Machine-learning estimates, not calculations

With ML-estimated HSE, we obtain for the O_S-Sr_W associate in tungstenite (tungsten disulfide) (P63/mmc) (remark: shallow levels aren't counted) a (0/−1) level relative to the valence band maximum of 0.47 eV. Calculations on the Sn_Ga-Cl_i associate in beta-gallium oxide (C2/m) with ML-estimated HSE (remark: shallow levels aren't counted) yield a (+2/+1) level relative to the valence band maximum of 2.31 eV. With estimated HSE, we obtain for the Be_Hf-Ti_Hf associate in m-hafnium oxide (remark: shallow levels aren't counted) a (−2/−3) level relative to the valence band maximum of 4.26 eV. Calculations on the B_Ga-Co_i associate in wurtzite gallium nitride (P63mc) with estimated HSE (remark: shallow levels aren't counted) yield a (+2/+1) level relative to the valence band maximum of 1.54 eV. With surrogate HSE, we obtain for the As_O-Si_i associate in low quartz (silica) (remark: shallow levels aren't counted) a (+1/−1) level relative to the valence band maximum of 5.92 eV. With estimated HSE, we obtain for Al on Si's site next to S on N's site in β-Si3N4 (P63/m) (remark: shallow levels aren't counted) a (0/−2) level relative to the valence band maximum of 5.14 eV. With estimated HSE, we obtain for the B_C-Mg_Si associate in 4H-silicon carbide (remark: shallow levels aren't counted) a (−2/−3) level relative to the valence band maximum of 2.98 eV. Calculations on the Na_Si-Re_Si associate in zircon-type hafnium silicate with surrogate HSE (remark: shallow levels aren't counted) yield a (−3/−4) level relative to the valence band maximum of 6.43 eV. Calculations on the Pt_C-Va_C associate in carbon (Fd-3m) with ML-predicted HSE (remark: shallow levels aren't counted) yield a (−1/−2) level relative to the valence band maximum of 4.12 eV. With estimated HSE, we obtain for Ta on Hf's site next to interstitial Fe in HfZrO4 (Pc) (an ordered alloy) (remark: shallow levels aren't counted) a (+2/+1) level relative to the valence band maximum of 3.35 eV. With estimated HSE, we obtain for the Sc_In-Mn_i associate in bixbyite indium oxide (Ia-3) (remark: shallow levels aren't counted) a (+4/+3) level relative to the valence band maximum of 0.61 eV. With ML-predicted HSE, we obtain for Hf on Ti's site next to Te on O's site in anatase TiO2 (I41/amd) (remark: shallow levels aren't counted) a (+2/0) level relative to the valence band maximum of 2.03 eV.